Compound & Symmetry & Method & Crystal binding energy relative to isolated atoms [eV per atom] \\
\hline
Mg14Np8Sc12Ir2Ru & P31m & ML-r2SCAN & 3.66 \\
Cs6TiTeO2 & R-3m & ML-r2SCAN+rVV10 & 3.10 \\
tetragonal NbO(SbO$_{4}$) & No. 129 & ML-r2SCAN & 5.33 \\
VInAs & Fdd2 & ML-r2SCAN & 3.59 \\
Ba3PdSb2 & Pnma & ML-r2SCAN & 3.75 \\
Ca$_2$Mn$_2$Y & I4/mmm & ML-r2SCAN & 2.91 \\
Sn2PtIr3Zn2 & I4mm & ML-r2SCAN & 4.80 \\
hexagonal CrNbSe$_{4}$ & No. 187 & ML-r2SCAN+rVV10 & 4.39 \\